Estimated by a model fitted to DFT

Within ML-predicted r2SCAN, the 0 state of Re_C + V_C complex in SiC (4H) is found to have a rate-limiting migration barrier of 4.18 eV.